Properties predicted by machine learning (not first-principles results).

When Sn$_3$Ta$_2$La$_7$ in Cmmm is calculated with ML-r2SCAN, the estimated E$_{gap}$ is 0.00 eV.

We ran ML-r2SCAN with HSE06 band edges on a Ba$_{\mathrm{K}}$ center in KHF$_2$ in I4/mcm (optimal growth conditions for forming the defect) (remark: further charges may be stable) and found that its defect formation energy at mid-gap is 0.40 eV.